Surrogate-model predictions

titanium aluminum carbide 312 (0001) on top of δ-NbN (100); surrogate r2SCAN+rVV10; work of separation 3.58 J/m²
ZrRu (100) on top of YPd3 (100); surrogate r2SCAN+rVV10; work of separation 4.44 J/m²
tantalum triselenide (10-2) on top of MgPd (100); surrogate r2SCAN+rVV10; work of separation 1.62 J/m²
P6/mmm CoSn(10-10) on Pnma Ni2Si(101); surrogate r2SCAN+rVV10; work of separation 3.1 J/m²
trigonal praseodymium(III) oxide (0001) on top of Bi4O7 (010); surrogate r2SCAN+rVV10; work of separation 1.26 J/m²
zirconium tritelluride (001) on top of V3B2 (201); surrogate r2SCAN+rVV10; work of separation 1.97 J/m²
Fm-3m Na2O(110) on Cmc21 Ca3Ti2O7(100); surrogate r2SCAN+rVV10; work of separation 0.84 J/m²
rhodium silicide (100) on top of Sc3InN (100); surrogate r2SCAN+rVV10; work of separation 3.57 J/m²